# Neural-network predictions (not calculations)

ML-r²SCAN+rVV10 run on amorphous Ga12La71Se17 (remark: a learned potential made the glass) finished: mass density (ρ) = 6.10 g/cm3
ML-HSE06 hybrid DFT run on amorphous germanium titanium strontium oxynitride (Ge₀.₆₁Ti₀.₂₈Sr₀.₁₁O₁.₆₉₈N₀.₁₂₈) (remark: a learned potential made the glass) finished: predicted gap with tail states = 4.02 eV